HfRu on CdSe(000-1) was studied in ML-r2SCAN, where its interfacial energy σ equals 0.53 J/m2.